Values estimated by a neural network for known or invented materials (not calculations):

Crystal, Functional, Remark, W_sep (unrelaxed) [J/m^2]
film of HfN on a-ZrO₂, ML-r²SCAN, a learned potential made the glass, 3.33
Os3Pt on amorphous HfO2, ML-r²SCAN, a learned potential made the glass, 1.95
Sb3Cr on amorphous ZrO2, ML-r²SCAN, a learned potential made the glass, 0.39
film of SrTi on a-HfO₂, ML-r²SCAN, a learned potential made the glass, 2.88
InIr on amorphous HfO2, ML-r²SCAN, a learned potential made the glass, 0.82
crystalline CuIr on amorphous HfO2 with 4.5 O/nm² between them, ML-r²SCAN, a learned potential made the glass, 1.99
crystalline TaPb on amorphous Al2O3, ML-r²SCAN, a learned potential made the glass, 0.75
IrZn on amorphous ZrO2, ML-r²SCAN, a learned potential made the glass, 1.44
film of BaMo on a-HfSiO₄, ML-r²SCAN, a learned potential made the glass, 2.28
film of Be₃Zn on a-ZrO₂, ML-r²SCAN, a learned potential made the glass, 2.97
film of crystalline Mo₃Be on a-HfO₂, ML-r²SCAN, a learned potential made the glass, 2.54
"film of ReZr on a-Al₂O₃, with 2 interfacial O atoms per nm²", ML-r²SCAN, a learned potential made the glass, 3.26